Surrogate-model predictions for possibly hypothetical materials.

We ran ML-r2SCAN+rVV10 on Zr₂Si₃Te (space group Cmcm) and found that its bulk modulus is 78 GPa.
We ran ML-r2SCAN+rVV10 on SrWO₄ (strontium tungstate) (space group I4₁/a) and found that its bulk modulus is 81 GPa.
When KTl₃Hf₄O₄ (space group C2) is calculated with ML-r2SCAN+U, the bulk modulus is 60 GPa.
When Gd₃ZrI (space group Cm) is calculated with ML-r2SCAN+rVV10, the bulk modulus is 46.9 GPa.
When TlCuPaTe₃ (space group Cmcm) is calculated with ML-r2SCAN+rVV10, the bulk modulus is 31.7 GPa.
When Cs₄Hf₄Cd₂As₂O₁₇ (space group P2₁/c) is calculated with ML-DFT (LDA), the bulk modulus is 88 GPa.
When Rb₂Sb₄S₇ (space group P2₁/c) is calculated with ML-DFT-r2SCAN, the bulk modulus is 17.8 GPa.
We ran ML-DFT-r2SCAN on Co₂AuV₃ (space group Imma) and found that its bulk modulus is 167 GPa.